Surrogate-model predictions

Compound; Method; Remark; Work of separation [J/m2]
Pnma Pt3Ge2(001) on R-3m Cs2O(0001); estimated r2SCAN+rVV10; this method failed a lab check: work of separation; 0.53
Fm-3m K2PdCl6(111) on Cmcm InVO4(010); estimated r2SCAN+rVV10; -; 0.35